Values estimated by a neural network for real and hypothetical materials (not first-principles results)

When amorphous Sb$_{28}$S$_{72}$ is calculated with ML-r2SCAN meta-GGA (remark: a learned potential made the glass), the ε(0) is 15. We ran ML-r2SCAN meta-GGA on Hf$_{4}$YSrN$_{4}$ [P-3m1] and found that its predicted energy gap is 0.0 eV.